# Estimates from a network trained on simulations for real and hypothetical materials (not first-principles results)

When Zr4N3 (R-3m) is calculated with ML-DFT (LDA), the formation energy is -1.84 eV per atom.
When La3Rh5Si (Imma) is calculated with ML-DFT-r2SCAN, the formation energy is -0.86 eV per atom.